Predictions of a model fitted to DFT for known or invented materials (not calculations)

[ML-r2SCAN] KScGeO4 (space group #159): optical dielectric constant calculated with r2SCAN = 2.92
[ML-r2SCAN] FeGa2Zn (space group #225): predicted VBM–CBM gap = 0.00 eV
[ML-r2SCAN+rVV10] Sr2Ca2P2O (space group I4/mmm) (remark: without LO-TO splitting): highest optical phonon frequency at Γ = 412 cm-1
[ML-r2SCAN with HSE06's shift] amorphous Se0.84Ti0.13P0.03 (remark: a learned potential made the glass; this method failed a lab check): predicted optical gap E_opt from Tauc extrapolation = 1.39 eV
[ML-r2SCAN] Sr2Zr7O16(10-17) surface (space group #148): surface energy = 1.08 J/m^2
[ML-r2SCAN] TiFe2(100) surface (space group #227): work function Φ = 3.89 eV
[ML-r2SCAN+rVV10] rhombohedral BaTiO3(11-20) deposited on bcc V(100), coincidence cell 2 (remark: this method failed a lab check): ideal work of separation = 2.40 J/m^2
[ML-r2SCAN] Ca2LaSbO6(10-1) surface (space group #14), from the bulk band edges: ionization energy = 5.77 eV
[ML-r2SCAN+rVV10 with HSE06 band edges] Na2S2 (space group #189), S-site F (FS), Δμ at the growth limit of lowest defect ΔHf (remark: further charges may be stable): ΔHf (EF = E_VBM + Eg/2) = 0.86 eV
[ML-r2SCAN+U] Ta6AlInPb8O24 (space group #229): Drude plasma frequency = 2.14 eV
[ML-r2SCAN] LiZrNiAl (space group #216), absolute temperature 300 K: lattice thermal conductivity κ_pure of isotopically pure material = 16.5 W/mK
[ML-r2SCAN+rVV10] In2SeS (space group Pmn21), at 300 K: lattice thermal conductivity κ_pure of isotopically pure material = 4.6 W/mK
[ML-r2SCAN+U] Ca2Fe2O5(041) surface (space group #55): ionization energy = 4.73 eV
[ML-r2SCAN] SnGeC22F48 (space group #2): compression modulus = 9.5 GPa
[ML-r2SCAN+rVV10 with HSE06 band edges] Ni(001) coating on La2SiO5(−101) (X1 oxyorthosilicate structure): ΦBn = 2.73 eV
[ML-r2SCAN with HSE06 band edges] interface between LuSi and AlGaN2(000-1) (remark: this method failed a lab check): ΦBn = 1.75 eV